{"compound": "orthorhombic Ba2Al2O5", "space_group": "Ima2", "method": "ML-HSE06", "optical permittivity ε_opt": 3.4}
{"compound": "InAlAs2(001)–ZrGe2 interface", "method": "ML-r2SCAN", "energy per unit interface area [J m-2]": 0.1}